ML estimates for known or invented materials (not calculations):

When In3 Pd2 Rh1 Y3 (P-62m) is calculated with ML-r2SCAN, the transverse sound speed is 1.83 km/s.
We ran ML-r2SCAN on Cr1 Mn2 N1 Nb1 (I-42m) and found that its transverse sound speed is 3.65 km/s.